Estimated by a model fitted to DFT

Formula	Theory	W_sep [J/m²]
I4/mmm Gd2BiO2(101) on P63/mmc MnAs(10-10)	ML-estimated r²SCAN+rVV10	1.22
K(110) [Im-3m] covered by ScAs(100) [Fm-3m]	ML-estimated r²SCAN+rVV10	0.67
BaNbO3(100) [Pm-3m] covered by NbGe2(10-10) [P6_222]	ML-estimated r²SCAN+rVV10	2.1
InBi(102) [P4/nmm] covered by NiMnSb(111) [F-43m]	ML-estimated r²SCAN+rVV10	1.66